Formula & Space group & Case & Method & Remark & Result \\
\hline
SnCuLuS$_3$ & Ama2, no. 40 & - & ML-r²SCAN & - & hole mass 1.1 m_e \\
a-N$_{0.9}$Ge$_{0.1}$O$_{1.55}$ in contact with GaN & - & - & ML-r²SCAN with hybrid band edges & a learned potential made the glass; this method failed a lab check & electron barrier 2.5 eV \\
MgCuLiSiSe$_4$ & I$\bar{4}$, no. 82 & - & ML-HSE06 & - & predicted band gap 2.8 eV \\
InP$_{0.5625}$Sb$_{0.4375}$/In$_{0.5625}$Al$_{0.3125}$Ga$_{0.125}$As$_{0.75}$Sb$_{0.25}$ interface (substrate: InAs(110)) & - & - & ML-HSE06+SOC & this method failed a lab check & hole barrier from the first layer into the second 0.1 eV \\
Al$_8$IrSc$_2$ & P4/mmm, no. 123 & (111) surface & ML-r²SCAN & - & work function 4.3 eV \\
Ia-3 Gd2O3(110) on Pnma GeSe(100) & - & - & ML-r²SCAN+rVV10 with HSE06 band edges & 4f levels left out & valence offset (film less substrate) -2.8 eV \\
Ba$_4$LiGe$_2$ON$_5$ & P$\bar{1}$, no. 2 & (01$\bar{2}$) surface & ML-r²SCAN & - & ionization potential 2.2 eV \\
cubic LuPd (100) on top of hexagonal TiSe (10$\bar{1}$0) & - & - & ML-r²SCAN+rVV10 & this method failed a lab check & work of separation 2.1 J/m² \\